Surrogate-model predictions

{"formula": "fcc Pd(100)/hexagonal SrCuAs(0001) interface", "xc": "ML-r²SCAN+rVV10", "remark": "this method failed a lab check: work of separation", "work of separation [J/m²]": 1.4}
{"formula": "cubic PbSe(111)/cubic C(111) interface", "xc": "ML-r²SCAN+rVV10", "work of separation [J/m²]": 1.27}
{"formula": "cubic TiIr3(100)/ilmenite-type CaSnO3(10-14) interface", "xc": "ML-r²SCAN+rVV10", "remark": "this method failed a lab check: work of separation", "work of separation [J/m²]": 2.66}
{"formula": "cubic MgAg(110)/perovskite LaLuO3(100) interface", "xc": "ML-r²SCAN+rVV10", "remark": "this method failed a lab check: work of separation", "work of separation [J/m²]": 1.38}
{"formula": "trigonal SrMg2N2(0001)/trigonal Nd2O2Se(0001) interface", "xc": "ML-r²SCAN+rVV10", "work of separation [J/m²]": 0.88}
{"formula": "tetragonal TaO2(110)/bcc Li(100) interface", "xc": "ML-r²SCAN+rVV10", "work of separation [J/m²]": 1.86}
{"formula": "cubic ScSe(100)/A15 Nb3Te(100) interface", "xc": "ML-r²SCAN+rVV10", "work of separation [J/m²]": 1.94}
{"formula": "tetragonal TeO2(110)/monoclinic YNbO4(22-1) interface", "xc": "ML-r²SCAN+rVV10", "work of separation [J/m²]": 1.06}
{"formula": "P63/mmc Re(10-11) on P-3m1 Sb2Te(0001)", "xc": "ML-r²SCAN+rVV10", "work of separation [J/m²]": 2.25}
{"formula": "Fm-3m Co2FeAl(111) on C2/m Nb6C5(110)", "xc": "ML-r²SCAN+rVV10", "work of separation [J/m²]": 4.42}
{"formula": "Cu(111) on NbC(001) (rock salt structure)", "xc": "ML-r²SCAN+rVV10", "remark": "this method has passed no lab check, and failed one on pairs that react", "work of separation [J/m²]": 2.39}
{"formula": "P-1 CaGe2O5(010) on P-3m1 Pr2O2Se(0001)", "xc": "ML-r²SCAN+rVV10", "work of separation [J/m²]": 1.07}
{"formula": "Mo-terminated A15-structured Mo3Si(110) covered by Pd(111)", "xc": "ML-r²SCAN+rVV10", "remark": "this method has passed no lab check, and failed one on pairs that react", "work of separation [J/m²]": 4.61}
{"formula": "orthorhombic ScAlN2(010) [wurtzite (10-10)]/trigonal La2O2Se(01-11) interface", "xc": "ML-r²SCAN+rVV10", "work of separation [J/m²]": 1.26}
{"formula": "SnSe(100) [Pnma]/rhombohedral LaAlO3(0001) interface", "xc": "ML-r²SCAN+rVV10", "work of separation [J/m²]": 0.55}
{"formula": "rhombohedral Ni3S2(10-11)/cubic CoCr2O4(100) interface", "xc": "ML-r²SCAN+rVV10", "remark": "this method failed a lab check: work of separation", "work of separation [J/m²]": 1.39}